Surrogate-model predictions

Compound, Space group, Case, Method, Remark, Result
β-Ga2O3, -, Mo on Ga's site next to N on O's site, estimated HSE06, -, binding energy (attraction positive) for Mo_Ga(+1) + N_O(-1) → Mo_Ga–N_O(0) 0.84 eV
"hafnon, HfSiO4", -, antimony on the hafnium site next to the hafnium vacancy, ML-predicted HSE06, shallow levels aren't counted, +1/-1 charge-state transition energy above the VBM 1.46 eV
monoclinic HfO2, P21/c, Al occupying one Hf site as a nearest neighbour of an interstitial O atom, ML-estimated HSE06, -, binding energy (positive if they attract) (Al_Hf(-1) + O_i(+2) → Al_Hf–O_i(+1)) 1.69 eV
diamond cubic Si, -, Mg on Si's site next to interstitial H, ML-predicted HSE06, shallow levels aren't counted, location of ε(+1/0) above the valence band edge 0.18 eV